Predictions of a model fitted to DFT for materials that may not exist (not calculations):

We ran ML-HSE06 + SOC on In0.4375Ga0.5625As0.9375Sb0.0625/InAs on InAs(001) (remark: this method failed a lab check) and found that its valence-band edge of In0.4375Ga0.5625As0.9375Sb0.0625 above that of InAs is 0.23 eV.
We ran ML-HSE06 + SOC on the Al0.75Ga0.25As/ZnS0.25Se0.4375Te0.3125 heterojunction (substrate: GaAs0.5P0.5(001)) (remark: this method failed a lab check) and found that its valence-band edge of Al0.75Ga0.25As above that of ZnS0.25Se0.4375Te0.3125 is 0.11 eV.
We ran ML-HSE06 + SOC on the CdSe/In0.1875Al0.8125As0.125Sb0.875 heterojunction (substrate: GaSb(001)) (remark: this method failed a lab check) and found that its valence-band edge of CdSe above that of In0.1875Al0.8125As0.125Sb0.875 is -1.17 eV.
We ran ML-HSE06 + SOC on InAs0.4375P0.5625/InP on GaSb(001) (remark: this method failed a lab check) and found that its valence-band edge of InAs0.4375P0.5625 above that of InP is 0.11 eV.
When In0.0625Al0.8125Ga0.125As/Si on GaAs(001) is calculated with ML-HSE06 + SOC (remark: this method failed a lab check), the valence-band edge of In0.0625Al0.8125Ga0.125As above that of Si is -0.31 eV.
When In0.0625Al0.9375As0.8125P0.1875/Al0.25Ga0.75As on InP(110) is calculated with ML-HSE06 + SOC (remark: this method failed a lab check), the valence-band edge of In0.0625Al0.9375As0.8125P0.1875 above that of Al0.25Ga0.75As is -0.42 eV.
We ran ML-HSE06 + SOC on the Al0.0625Ga0.9375As/Hg0.1875Zn0.5625Cd0.25S heterojunction (substrate: Ge(001)) (remark: this method failed a lab check) and found that its valence-band edge of Al0.0625Ga0.9375As above that of Hg0.1875Zn0.5625Cd0.25S is 1.20 eV.
We ran ML-HSE06 + SOC on the In0.8125Al0.1875As/MgTe heterojunction (substrate: GaAs(001)) (remark: this method failed a lab check) and found that its valence-band edge of In0.8125Al0.1875As above that of MgTe is 0.48 eV.
We ran ML-HSE06 + SOC on the AlAs/Si0.53125Ge0.46875 heterojunction (substrate: GaAs(001)) (remark: this method failed a lab check) and found that its valence-band edge of AlAs above that of Si0.53125Ge0.46875 is -0.81 eV.
We ran ML-HSE06 + SOC on the InP/Hg0.3125Cd0.6875S heterojunction (substrate: InP(110)) (remark: this method failed a lab check) and found that its valence-band edge of InP above that of Hg0.3125Cd0.6875S is 0.60 eV.
We ran ML-HSE06 + SOC on the In0.4375Al0.5625As/In0.4375Ga0.5625As heterojunction (substrate: GaAs(001)) (remark: this method failed a lab check) and found that its valence-band edge of In0.4375Al0.5625As above that of In0.4375Ga0.5625As is -0.32 eV.
We ran ML-HSE06 + SOC on the In0.25Al0.1875Ga0.5625As/In0.375Al0.625As0.25P0.75 heterojunction (substrate: AlAs(001)) (remark: this method failed a lab check) and found that its valence-band edge of In0.25Al0.1875Ga0.5625As above that of In0.375Al0.625As0.25P0.75 is 0.64 eV.